# Learned estimates of DFT results for possibly hypothetical materials (not calculations)

With ML-r²SCAN, we obtain for hexagonal SnV₄SiC₂(101̄2) [P6̄m2, hexagonal] an E_surf of 1.86 J/m2.

Calculations on hexagonal Hg₃Ba₅O [P6̄, hexagonal] with ML-HSE yield a predicted VBM–CBM gap of 0.00 eV.